Output of a DFT surrogate for possibly hypothetical materials (not calculations):

Compound; Symmetry; System; Functional; Remark; Result
amorphous Au73Sr27 oxynitride with 35% N; -; -; ML-r2SCAN; a learned potential made the glass; formation energy -1.31 eV atom⁻¹
interface between Rh(001) and BaO(110) (rock salt structure); -; -; ML-r²SCAN+rVV10 with HSE06 band edges; -; φ_Bn 1.01 eV
Mg2Si3O8 (102) surface; P21/c; from the bulk band edges; ML-r2SCAN; -; E_vac − E_VBM 7.78 eV
K4Nd3YTe8; P4/nmm; -; ML-r²SCAN+rVV10; -; valence-band hole effective mass 0.61 m_e
K2Ag2PuS4 (110) surface; I4/m; -; ML-RPBE; -; ΔE_ads(CO) at the RPBE level -0.29 eV
film of D03 Fe3Al(100) on tetragonal SrWO4(001); -; -; ML-r²SCAN+rVV10 with HSE06 band edges; this method failed a lab check; φ_Bn 1.09 eV
C28H26O2P8Bi16; P-1; -; ML-HSE06+D3; -; estimated VBM–CBM gap 0.36 eV
LaMnInTe3; Imm2; -; ML-HSE06+SOC; -; effective mass of electrons 1.15 m_e
amorphous B69La19Fe12 oxide; -; -; ML-r2SCAN; a learned potential made the glass; static relative permittivity 9.0
BaAg2SiSe4; P2/m; -; ML-r²SCAN+rVV10; without LO-TO splitting; top zone-centre optical mode 432 1/cm
Ni2Se3; P-31c; -; ML-r2SCAN; -; ħω_p 2.84 eV
amorphous 81SiO2·19Y2O3; -; -; an ML model of a learned potential; -; density ρ 3.17 g/cm^3